Surrogate-model predictions

## Cmcm Pd3S(001) on I4/mmm TaNi2(112)
ML-r2SCAN+rVV10 results
work of separation: 4.45 J/m²

## film of monoclinic Pt3Si(10-1) on orthorhombic CaSnO3(001)
ML-r2SCAN+rVV10 results
remark: this method failed a lab check: work of separation
work of separation: 1.72 J/m²